Estimated by a model fitted to DFT

the Os(0001)/niobium monoxide-type NbO(110) interface was studied in estimated r2SCAN+rVV10 (remark: this method has passed no lab check, and failed one on pairs that react), where its W_sep equals 4.03 J/m².
Within estimated r2SCAN+rVV10, MgTe(10-10) covered by RbErO2(10-14) is found to have a W_sep of 0.77 J/m².
As2Te3(001) covered by Cr5B3(112) was studied in estimated r2SCAN+rVV10 (remark: this method failed a lab check: work of separation), where its W_sep equals 3.11 J/m².
FePt(001) covered by Rh(100) was studied in estimated r2SCAN+rVV10, where its W_sep equals 6.43 J/m².
FeSn(0001) covered by bcc W(100) was studied in estimated r2SCAN+rVV10, where its W_sep equals 4.68 J/m².
Within estimated r2SCAN+rVV10, cubic ZnS(110) covered by NiAl(110) (remark: this method failed a lab check: work of separation) is found to have a W_sep of 0.87 J/m².
Within estimated r2SCAN+rVV10, ZrSe3(001) covered by cubic C(100) is found to have a W_sep of 1.23 J/m².
Within estimated r2SCAN+rVV10, Lu(10-11) covered by Ti(10-10) is found to have a W_sep of 3.22 J/m².
Within estimated r2SCAN+rVV10, BaSnO3(100) covered by Au(111) (remark: this method failed a lab check: work of separation) is found to have a W_sep of 1 J/m².
Within estimated r2SCAN+rVV10, YH2(110) covered by ScGe(010) is found to have a W_sep of 1.8 J/m².
Within estimated r2SCAN+rVV10, P63/mmc Ru(0001) on P63/mmc Ti2GaN(0001) is found to have a W_sep of 5.82 J/m².
the CuZn(110)/FeSi-type RhSi(110) interface was studied in estimated r2SCAN+rVV10 (remark: this method has passed no lab check, and failed one on pairs that react), where its W_sep equals 2.58 J/m².